# Estimates from a network trained on simulations

ML-DFT-HSE06 gives Ca2Al2O7 in P-1 an electronic permittivity of 2.74.